Estimates for ideal, clean interfaces

When antiperovskite Ti3AlC(100) deposited on L12 ThRh3(100) is calculated with surrogate r2SCAN+rVV10, the separation work is 6.71 J/m^2.
When cubic Nb3Ge(100) deposited on B2 TiRe(100) is calculated with surrogate r2SCAN+rVV10, the separation work is 5.78 J/m^2.
When rhombohedral PdCoO2(0001) deposited on orthorhombic TiGe2(111) is calculated with surrogate r2SCAN+rVV10, the separation work is 4.02 J/m^2.
When the Pb(001)–TiAl-ended Ti3AlC(111) interface is calculated with surrogate r2SCAN+rVV10 (remark: this method has passed no lab check, and failed one on pairs that react), the ideal work of separation (W_sep) is 1.98 J/m^2.